Output of a DFT surrogate for real and hypothetical materials (not first-principles results):

formula & space group & case & functional & remark & result \\
\hline
InSe (0001) [P-6m2] contacted by V2C (010) [Pbcn] & - & - & ML-r2SCAN+rVV10 with HSE06 band edges & this method failed a lab check & electron barrier 0.5 eV \\
Li4YMn2SbO10 & Cmcm & Mn migration by the vacancy mechanism, charge: 2, path: the easiest & ML-r2SCAN+U on a learned potential's paths & - & migration barrier 2.6 eV \\
Sb8Te9 & R-3m & Sb_Te + Te_Sb antisite pair, charge: 0 & ML-r2SCAN+rVV10 & - & energy to exchange two nearby atoms 0.2 eV \\
Ta5Mo4Cr & P4/mmm & - & ML-DFT-r2SCAN & - & phonon-limited resistivity at 300 K 10 μΩ cm \\